P63mc GaN(11-20) covered by P21/m ZrSe3(001), lattice match 2 / ML-r²SCAN+rVV10 (remark: this method failed a lab check) / interfacial work of separation: 0.42 J/m^2
MgAu2O4 (I41/a, no. 88) / ML-B3LYP (remark: without LO-TO splitting) / ω_max(Γ): 657 1/cm
LiHoP4O12 (C2/c, no. 15) / ML-r²SCAN and HSE06 / ε(0): 6.07
SrIrO4 (Pbcm, no. 57), (100) slab / ML-PBEsol / surface formation energy: 0.79 J/m^2
Ra2Zn3Cl10 (C2/m), (101) surface / ML-r2SCAN / VBM depth below vacuum: 7.47 eV
Mg4Pd2Sn3 (C2/m, no. 12) / ML-r2SCAN / bulk modulus B: 66 GPa
BaCo–SiO2 interface / ML-r2SCAN (remark: a learned potential made the glass; this method failed a lab check) / Φ_m,eff: 2.79 eV
ordered Hf0.25Ti0.75C (Pm-3m, no. 221), neutral C-site vacancy, C-rich limit / ML-r2SCAN / energy of formation: 0.62 eV
Hf6OsSb2 (Pnma, no. 62) / ML-r2SCAN / heat of formation: -0.53 eV/atom
amorphous As15Ga64Ge21 / ML-r²SCAN with HSE06's shift (remark: a learned potential made the glass; this method failed a lab check) / estimated Tauc optical gap: 0.75 eV
BiGaIr2S6 (P21/m, no. 11) / ML-r2SCAN / shear elastic modulus: 35.3 GPa
R-3m Ba3V2O8(01-15) covered by F-43m ZnTe(110) / ML-r²SCAN+rVV10 (remark: this method failed a lab check) / interfacial work of separation: 0.58 J/m^2
Si2ON2 (Pbcn) / ML-r2SCAN / electron effective mass m*: 0.46 mₑ
Li2GaTe3 (Cc, no. 9), neutral Te-site vacancy, Te-rich limit / ML-r²SCAN+rVV10 / energy of formation: 0.88 eV
AgAl–ZrO2 interface / ML-r2SCAN (remark: a learned potential made the glass; this method failed a lab check) / Φ_m,eff: 3.69 eV
monolayer SnO supported on NiSi2(111) / ML-r²SCAN+rVV10 / ideal work of separation (unrelaxed): 0.86 J/m^2